Estimated by a model fitted to DFT

## I-43d Y2C3(110) on Pnnm CaBr2(010)
ML-r2SCAN+rVV10 results
remark: this method failed a lab check: work of separation
interface separation energy: 0.73 J/m²

## TiB2(10-11) on a TaSe3(001) substrate
ML-r2SCAN+rVV10 results
interface separation energy: 1.42 J/m²

## TiGa3(001) on a TiRe(111) substrate
ML-r2SCAN+rVV10 results
interface separation energy: 4.52 J/m²

## CsBr(110) on a LaOCl(001) substrate
ML-r2SCAN+rVV10 results
interface separation energy: 0.24 J/m²

## VP(10-10) on a SrO2(001) substrate
ML-r2SCAN+rVV10 results
remark: this method failed a lab check: work of separation
interface separation energy: 0.72 J/m²

## BaMoO3(100) on a Ti2C(110) substrate
ML-r2SCAN+rVV10 results
interface separation energy: 3.8 J/m²

## Al(111)/Y-terminated YB2(11−21)
ML-r2SCAN+rVV10 results
remark: this method has passed no lab check, and failed one on pairs that react
work of interfacial separation per unit area: 1.9 J/m²

## Ir3Si4(100) on an YB4(100) substrate
ML-r2SCAN+rVV10 results
interface separation energy: 3.08 J/m²

## MoGe2(001) on a cubic C(110) substrate
ML-r2SCAN+rVV10 results
remark: this method failed a lab check: work of separation
interface separation energy: 3.89 J/m²

## Sn2S3(001) on an Ag2ZnSnS4(110) substrate
ML-r2SCAN+rVV10 results
interface separation energy: 0.32 J/m²

## Co2MnGa(100) on an AlInAs2(001) [zincblende (100)] substrate
ML-r2SCAN+rVV10 results
remark: this method failed a lab check: work of separation
interface separation energy: 2.27 J/m²

## Sr2TiO4(110) on a CdBr2(0001) substrate
ML-r2SCAN+rVV10 results
interface separation energy: 0.28 J/m²

## F-43m HoNiSb(110) on Pca21 PtGeSe(010)
ML-r2SCAN+rVV10 results
interface separation energy: 1.52 J/m²

## Pm-3m YB6(110) on Pbam Ca2SnO4(010)
ML-r2SCAN+rVV10 results
remark: this method failed a lab check: work of separation
interface separation energy: 2.62 J/m²

## Na(110)/corundum-type Al2O3(11−20)
ML-r2SCAN+rVV10 results
remark: this method failed a lab check: a work of adhesion's change between two substrates
work of interfacial separation per unit area: 0.88 J/m²

## Cd(10-11) on a Ti3Al(10-10) substrate
ML-r2SCAN+rVV10 results
interface separation energy: 2.67 J/m²